Crystal & Space group & Functional & Reflectance (633 nm) [%] \\
\hline
Ba$_{2}$Ag$_{3}$Sb$_{4}$As & No. 160 & ML-r2SCAN & 43.3 \\
Hf2Pd9Sb & P4/mmm & ML-r2SCAN & 55.9 \\
La$_{4}$Ir$_{3}$Ge & No. 25 & ML-r2SCAN & 56.1 \\
Ti3Ni2Pd & P4/mmm & ML-r2SCAN & 45.9 \\
LaPd$_{2}$ & No. 62 & ML-r2SCAN & 47.0 \\
Dy$_{4}$PdGa$_{12}$ & No. 229 & ML-r2SCAN & 63.4 \\
LiCa5Zn2Ge4 & P3121 & ML-r2SCAN & 44.4 \\
HfNiBi & Pmma & ML-r2SCAN+rVV10 & 49.8 \\
La$_{4}$Mg$_{4}$In$_{12}$Co & No. 218 & ML-r2SCAN & 64.1 \\
MgGd$_{4}$Cu & No. 123 & ML-r2SCAN & 53.4 \\
Sr3Pd4In2 & C2/m & ML-r2SCAN & 59.9 \\
Ca$_{2}$Ga$_{3}$AlSb$_{4}$ & No. 115 & ML-r2SCAN & 48.9 \\
YPd$_{8}$Ag$_{2}$ & No. 12 & ML-r2SCAN & 60.1 \\
YAu$_{3}$Ga$_{2}$ & No. 74 & ML-r2SCAN & 63.3 \\
Nb$_{4}$AgAs$_{2}$S & No. 187 & ML-r2SCAN & 52.0 \\
CoPt$_{3}$Ge$_{4}$ & No. 6 & ML-r2SCAN & 51.1 \\
Au5In2Ga4 & C2/m & ML-r2SCAN & 74.7 \\
Gd3CoAl3Ge2 & C2 & ML-r2SCAN & 49.9 \\
YMg$_{16}$Al$_{12}$ & No. 160 & ML-r2SCAN & 78.6 \\
SrRhCuIn & No. 160 & ML-r2SCAN & 55.6 \\
Li$_{2}$MgAl$_{4}$Ga$_{2}$Mo$_{5}$ & No. 67 & ML-r2SCAN & 51.8 \\
Zr$_{4}$Ti$_{2}$FeIr$_{7}$ & No. 71 & ML-r2SCAN & 54.7 \\
AlInGaTePt$_{2}$ & No. 62 & ML-r2SCAN & 56.6 \\
Sc$_{6}$NiTe$_{5}$ & No. 71 & ML-r2SCAN & 31.9 \\
Sc$_{3}$Rh$_{2}$MoGa$_{3}$ & No. 189 & ML-r2SCAN & 51.2 \\
YNiAl & No. 189 & ML-r2SCAN & 51.1 \\
Cr$_{5}$CuAl$_{2}$ & No. 47 & ML-r2SCAN & 51.9 \\
CaNi$_{5}$Sc$_{2}$ & No. 71 & ML-r2SCAN & 59.8 \\
BaSr$_{8}$Ca$_{2}$ & No. 12 & ML-r2SCAN & 71.4 \\
Na$_{2}$TlNi$_{4}$O$_{12}$ & No. 187 & ML-r2SCAN+U & 20.5 \\
LaSc$_{2}$BeC & No. 123 & ML-r2SCAN & 48.8 \\
Pd$_{5}$CuIn$_{2}$ & No. 55 & ML-r2SCAN & 67.1 \\